Values estimated by a neural network for materials that may not exist.

orthorhombic Mg27Ti11Zn4Cu8Rh22 in Cmmm was studied in ML-r2SCAN, where its lowest plasma frequency ωp equals 2.22 eV.
Within ML-r2SCAN, orthorhombic V-Pd-Au compound VPd2Au5 in Pbam is found to have a lowest plasma frequency ωp of 2.74 eV.
tetragonal Ta-Au-Rh compound Ta2AuRh in P4/mmm was studied in ML-r2SCAN, where its lowest plasma frequency ωp equals 5.55 eV.
Within ML-r2SCAN, ScNi12B6 in R-3m is found to have a lowest plasma frequency ωp of 3.20 eV.
SrPdNi4 in P-6m2 was studied in ML-r2SCAN, where its lowest plasma frequency ωp equals 3.70 eV.
Within ML-r2SCAN, monoclinic TiCr7Sn2Bi2N2 in Pm is found to have a lowest plasma frequency ωp of 1.16 eV.
hexagonal Ti-Ag-Sn compound TiAgSn in P63/mmc was studied in ML-r2SCAN, where its lowest plasma frequency ωp equals 1.58 eV.
Within ML-r2SCAN, rhombohedral Ba6Ta12Zn9Ag4Rh3 in R32 is found to have a lowest plasma frequency ωp of 1.12 eV.
monoclinic nickel titanium telluride (NiTi2Te4) in C2/m was studied in ML-r2SCAN, where its lowest plasma frequency ωp equals 1.47 eV.
Within ML-r2SCAN, orthorhombic W-Mo-Cr compound WMo2Cr3 in Cmmm is found to have a lowest plasma frequency ωp of 5.77 eV.
HfTi2Pt9 in P4/mmm was studied in ML-r2SCAN, where its lowest plasma frequency ωp equals 1.73 eV.
rhombohedral La-Ru-Pd compound La6RuPd in R-3 was studied in ML-r2SCAN, where its lowest plasma frequency ωp equals 2.15 eV.
Within ML-r2SCAN, trigonal Ca-Al-Cu-Rh compound Ca6Al10Cu10Rh3 in P-3m1 is found to have a lowest plasma frequency ωp of 2.76 eV.
orthorhombic Ti-Mn-Ir compound Ti4MnIr5 in Pmmm was studied in ML-r2SCAN, where its lowest plasma frequency ωp equals 2.05 eV.
Within ML-r2SCAN+rVV10, tetragonal La8As5P in I-4 is found to have a lowest plasma frequency ωp of 2.08 eV.
orthorhombic Ba-Ta-Nb compound BaTa14Nb in Cmmm was studied in ML-r2SCAN, where its lowest plasma frequency ωp equals 2.97 eV.